Machine-learning estimates for real and hypothetical materials (not calculations):

Formula; Space group; Case; Theory; Remark; (0/1-) thermodynamic transition level above the valence band edge [eV]
Ga2 O7 Ti2; P2_1/c, #14; substitutional Al impurity at the Ti site (Al_Ti); ML-HSE06; further charges may be stable; 1.23
LaCuOSe; P4/nmm; C on Se's site; ML-r2SCAN with HSE06 band edges; further charges may be stable; 1.28
molybdenum disulfide (MoS2); P6_3/mmc, #194; substitutional Mn impurity at the Mo site (Mn_Mo); ML-r²SCAN; further charges may be stable; 0.79
LiPrO2; P21/c; Mo on Li's site; ML-DD-RSH-CAM; "further charges may be stable; 4f levels left out"; 5.14
lithium indium diselenide (LiInSe2); Pna2_1, #33; Se on the In site (Se_In); ML-HSE06; further charges may be stable; 1.44
silicon disulfide (SiS2); I-42d, #122; substitutional Al impurity at the Si site (Al_Si); ML-r2SCAN with HSE06 band edges; further charges may be stable; 0.92
zinc gallium telluride (ZnGa2Te4); I-4, #82; substitutional Pt impurity at the Zn site (Pt_Zn); ML-r2SCAN+rVV10 with HSE06 band edges; further charges may be stable; 0.85
Ga1 O8 Sb1 Zr2; P2_1, #4; substitutional Nb impurity at the Ga site (Nb_Ga); ML-HSE06; further charges may be stable; 4.39
Ag1 Al1 Hg2 S4; I-42m, #121; substitutional Mn impurity at the Al site (Mn_Al); ML-r2SCAN with HSE06 band edges; further charges may be stable; 0.84
Dy1 Rb1 Se2; R-3m, #166; substitutional P impurity at the Se site (P_Se); ML-HSE06; "further charges may be stable; 4f levels left out"; 0.92
niobium pentoxide (Nb2O5); Pmmn, #59; Nb vacancy (V_Nb); ML-HSE06; further charges may be stable; 1.64
Ba1 Ca2 Mg1 O8 Si2; P-3, #147; substitutional N impurity at the O site (N_O); ML-r2SCAN with HSE06 band edges; further charges may be stable; 2.57